monoclinic BaPbF4 (Cm, #8)
functional: ML-DFT-HSE06
electronic permittivity: 2.69

NaLa2PrN2O2 (P1)
functional: ML-DFT-r2SCAN
electronic permittivity by r2SCAN: 5.81

trigonal La4NdAl3N8 (P3_121, #152)
functional: ML-DFT-HSE06
electronic permittivity: 6.28

tetragonal CuBeAlSi2Te7 (I4/m, #87)
functional: ML-DFT-r2SCAN
electronic permittivity by r2SCAN: 7.87

monoclinic Ta2MoO7 (Cm, #8)
functional: ML-r2SCAN+U and HSE06
electronic permittivity: 5.44

triclinic Li4Mg2GeTe2 (P1, #1)
functional: ML-DFT-r2SCAN
electronic permittivity by r2SCAN: 7.16

BaCaHf2Se2S4 (Pmn21)
functional: ML-HSEsol
electronic permittivity: 6.93

BiSb2O3F3 (F-43m)
functional: ML-r2SCAN and r2SCAN+rVV10
electronic permittivity: 3.95

C12H16N2O5 (P-1)
functional: ML-DFT-HSE06
electronic permittivity: 2.69

orthorhombic KBaPO4 (Pnma, #62)
functional: ML-DFT-r2SCAN
electronic permittivity by r2SCAN: 2.75

orthorhombic MgAl3SnN5 (C222_1, #20)
functional: ML-DFT-r2SCAN
electronic permittivity: 4.74

trirutile-type Bi2MgO6
functional: ML-DFT-r2SCAN
electronic permittivity by r2SCAN: 6.47

M'-type DyTaO4
functional: ML-DFT-r2SCAN
electronic permittivity by r2SCAN: 4.32

triclinic CaSrMnSnO6 (P1, #1)
functional: ML-DFT-HSE06
electronic permittivity: 5.01

monoclinic C17H19NO3 (P2_1, #4)
functional: ML-HSE06, on the structure from r2SCAN
electronic permittivity in HSE06: 2.66

trigonal NdPdBr (P-3m1, #164)
functional: ML-DFT-HSE06
electronic permittivity: 12.3

CuSO4 (Cmcm)
functional: ML-r2SCAN+U and HSE06
electronic permittivity: 3.15

triclinic MgHg3O4 (P-1, #2)
functional: ML-DFT-HSE06
electronic permittivity: 4.82

orthorhombic CoFeVO5 (Cmc2_1, #36)
functional: ML-r2SCAN+U and HSE06
electronic permittivity: 4.77

tetragonal Nb2FePdBi2 (I-42d, #122)
functional: ML-DFT-r2SCAN
electronic permittivity: 25.2

orthorhombic LaSiBiO5 (Imm2, #44)
functional: ML-DFT-r2SCAN
electronic permittivity: 4.24

Li4CrO5 (P-1)
functional: ML-DFT-r2SCAN
electronic permittivity: 5.06

orthorhombic MnYO4 (Pmc2_1, #26)
functional: ML-HSE06, on the structure from r2SCAN+U
electronic permittivity: 4.61

tetragonal ZnBe3Te4 (I-42m, #121)
functional: ML-r2SCAN and r2SCAN+rVV10
electronic permittivity: 7.15

monoclinic Y2CuTiO6 (P2_1/c, #14)
functional: ML-HSE06, on the structure from r2SCAN+U
electronic permittivity: 4.75

monoclinic MnInAlTe4 (P2_1, #4)
functional: ML-DFT-r2SCAN
electronic permittivity by r2SCAN: 7.47

orthorhombic CsTlCu2Zn2In2S8 (Pmm2, #25)
functional: ML-DFT-r2SCAN
electronic permittivity by r2SCAN: 6.89

Sc2TiO5 (Pnma)
functional: ML-DFT-r2SCAN
electronic permittivity by r2SCAN: 4.99

monoclinic SrZrN2 (P2_1/m, #11)
functional: ML-DFT-HSE06
electronic permittivity: 6.63

tetragonal Ca4MgO5 (I4, #79)
functional: ML-DFT-r2SCAN
electronic permittivity: 3.48

cubic CaY2Te4 (P-43m, #215)
functional: ML-DFT-r2SCAN
electronic permittivity by r2SCAN: 6.78

orthorhombic KYAs2O7 (Cmcm, #63)
functional: ML-DFT-r2SCAN
electronic permittivity by r2SCAN: 2.81